Machine-learning estimates, not calculations

## monoclinic HfO2 in P21/c, nearest-neighbor pair of Si at an O site and Ba on the Hf site
ML-HSE06 results
remark: shallow levels aren't counted
thermodynamic charge transition level (+6/+4) from the valence band: 0.65 eV

## α-quartz SiO2 in P3221, As_O-Sc_Si pair
estimated HSE06 results
remark: shallow levels aren't counted
energy of the -1/-2 transition above the valence band top: 5.49 eV